1. rhenium(0001)/barium fluoride (110) (fluorite structure): ML-r²SCAN+rVV10 with HSE06 band edges electron barrier 3.41 eV
2. lead(111)/calcium fluoride (111) (fluorite structure): ML-r²SCAN+rVV10 with HSE06 band edges electron barrier 3.60 eV
3. ruthenium(0001)/strontium molybdate (112) (scheelite structure): ML-r²SCAN+rVV10 with HSE06 band edges electron barrier 1.07 eV
4. silver(111)/calcium tungstate (112) (scheelite structure): ML-r²SCAN+rVV10 with HSE06 band edges electron barrier 1.36 eV
5. sodium(110)/aluminum nitride (112̄0) (wurtzite structure): ML-r²SCAN+rVV10 with HSE06 band edges electron barrier 2.30 eV
6. titanium(0001)/zinc metatitanate (101̄4) (ilmenite structure): ML-r²SCAN+rVV10 with HSE06 band edges electron barrier 0.89 eV
7. titanium aluminide (101)/lead fluoride (111) (fluorite structure): ML-r²SCAN+rVV10 with HSE06 band edges electron barrier 1.94 eV
8. osmium(0001)/SrO-terminated strontium titanate (001) (cubic perovskite structure): ML-r²SCAN+rVV10 with HSE06 band edges electron barrier 1.75 eV
9. iridium(001)/yttrium orthoaluminate (100) (orthorhombic perovskite structure): ML-r²SCAN+rVV10 with HSE06 band edges electron barrier 3.81 eV
10. bismuth(0001)/lanthanum scandate (010) (orthorhombic perovskite structure): ML-r²SCAN+rVV10 with HSE06 band edges electron barrier 2.87 eV
11. iridium(001)/hafnium germanate (001) (scheelite structure): ML-r²SCAN+rVV10 with HSE06 band edges electron barrier 2.46 eV
12. CuPd(110)/lead tungstate (001) (scheelite structure): ML-r²SCAN+rVV10 with HSE06 band edges electron barrier 1.71 eV
13. palladium(001)/silicon carbide (110) (zinc blende structure): ML-r²SCAN+rVV10 with HSE06 band edges electron barrier 0.94 eV
14. ruthenium(0001)/magnesium fluoride (101) (rutile structure): ML-r²SCAN+rVV10 with HSE06 band edges electron barrier 3.40 eV
15. tungsten(110)/strontium orthotitanate (001) (K2NiF4 structure): ML-r²SCAN+rVV10 with HSE06 band edges electron barrier -0.19 eV
16. osmium(0001)/yttrium orthoaluminate (100) (orthorhombic perovskite structure): ML-r²SCAN+rVV10 with HSE06 band edges electron barrier 3.53 eV
17. ruthenium(0001)/YLF(112) (scheelite structure): ML-r²SCAN+rVV10 with HSE06 band edges electron barrier 4.23 eV
18. sodium(110)/barium tungstate (001) (scheelite structure): ML-r²SCAN+rVV10 with HSE06 band edges electron barrier 0.76 eV
19. rhodium(111)/calcium molybdate (112) (scheelite structure): ML-r²SCAN+rVV10 with HSE06 band edges electron barrier 1.03 eV
20. lithium(110)/lanthanum oxyorthosilicate (1̄01) (X1 oxyorthosilicate structure): ML-r²SCAN+rVV10 with HSE06 band edges electron barrier 1.33 eV
21. copper(001)/calcium stannate (001) (orthorhombic perovskite structure): ML-r²SCAN+rVV10 with HSE06 band edges electron barrier 0.78 eV
22. antimony(0001)/yttrium orthoaluminate (100) (orthorhombic perovskite structure): ML-r²SCAN+rVV10 with HSE06 band edges electron barrier 3.80 eV
23. palladium(111)/tin dioxide (100) (rutile structure): ML-r²SCAN+rVV10 with HSE06 band edges electron barrier 0.09 eV
24. tantalum(110)/lead tungstate (101) (scheelite structure): ML-r²SCAN+rVV10 with HSE06 band edges electron barrier 1.28 eV
25. Zn(0001) on HfO2(110) (polar orthorhombic hafnia structure): ML-r²SCAN+rVV10 with HSE06 band edges electron barrier 2.44 eV
26. Pt₃Sn(111)/copper aluminum oxide (011̄2) (delafossite structure): ML-r²SCAN+rVV10 with HSE06 band edges electron barrier 2.01 eV
27. Cu(111) on ZrO2(001) (baddeleyite structure): ML-r²SCAN+rVV10 with HSE06 band edges electron barrier 1.27 eV
28. thallium(0001)/Sr-terminated strontium hafnate (101) (orthorhombic perovskite structure): ML-r²SCAN+rVV10 with HSE06 band edges electron barrier 2.74 eV
29. ruthenium aluminide (110)/hafnium silicate (100) (zircon structure): ML-r²SCAN+rVV10 with HSE06 band edges electron barrier 2.71 eV
30. Cu(111) on Ti-ended CaTiO3(010) (orthorhombic perovskite structure): ML-r²SCAN+rVV10 with HSE06 band edges electron barrier 0.42 eV
31. CoAl(110) on SiO2(101) (α-cristobalite structure): ML-r²SCAN+rVV10 with HSE06 band edges electron barrier 3.92 eV
32. nickel(001)/indium tantalate (1̄11) (wolframite structure): ML-r²SCAN+rVV10 with HSE06 band edges electron barrier 2.01 eV